1. Ca2Ni3RhGe4 (P-4m2): ML-DFT (r2SCAN) product of bulk resistivity and mean free path (ρ0λ) along the optimal axis 11.2 ×10⁻¹⁶ Ω m²
2. AlTe (aluminium monotelluride) (#187), at a temperature of 300 K: ML-DFT (r2SCAN) heat-capacity-weighted anharmonic phonon linewidth as a percentage of frequency 0.56